Estimates for ideal, clean interfaces

## AlB2-type YSi2(10-10)/rhombohedral RbHoS2(11-20) stack
surrogate r2SCAN+rVV10 results
remark: this method failed a lab check: work of separation
separation work: 0.63 J m⁻²

## orthorhombic SrSn(010)/monoclinic HfTe3(001) stack
surrogate r2SCAN+rVV10 results
separation work: 0.97 J m⁻²

## A15 Nb3Au(100)/hexagonal Ti(0001) stack
surrogate r2SCAN+rVV10 results
separation work: 4.42 J m⁻²

## orthorhombic ScSi(001)/cubic Ca(111) stack
surrogate r2SCAN+rVV10 results
separation work: 1.59 J m⁻²

## Zn(0001) on WC-ended W2C(110) (ζ-Fe2N structure)
surrogate r2SCAN+rVV10 results
remark: this method has passed no lab check, and failed one on pairs that react
ideal work of separation (W_sep): 2.68 J m⁻²

## bcc V(111)/tetragonal TaP(103) stack
surrogate r2SCAN+rVV10 results
separation work: 3.99 J m⁻²

## hexagonal ZrB2(10-11)/α-W(111) stack
surrogate r2SCAN+rVV10 results
separation work: 4 J m⁻²

## delafossite PtCoO2(0001)/monoclinic NbAs2(10-1) stack
surrogate r2SCAN+rVV10 results
separation work: 3.99 J m⁻²